Estimated by a model fitted to DFT

Crystal & Theory & Remark & Ideal work of separation [J/m^2] \\
\hline
Pnma Co2Si(100) on F-43m CdS(110) & surrogate r2SCAN+rVV10 & this method failed a lab check: work of separation & 2.1 \\
R-3m PtCoO2(01-12) on I-42d CuInS2(110) & surrogate r2SCAN+rVV10 & this method failed a lab check: work of separation & 1.1 \\